Approximate values from a learned model.

ScP (space group Fm-3m), (111) surface by ML-DFT-r2SCAN → tensile surface stress τ averaged over in-plane directions -1.0 N/m
Sr2SnGeSe4 (space group P2/m), (111) surface by ML-r2SCAN+rVV10 → tensile surface stress τ averaged over in-plane directions 0.2 N/m
Nb2CuFe (space group P4/mmm, no. 123) by ML-DFT-r2SCAN → absolute spin polarisation at the Fermi level 1 %
NiRh3Ge (space group Cmcm, no. 63) by ML-DFT-r2SCAN → mass density 11 g/cm3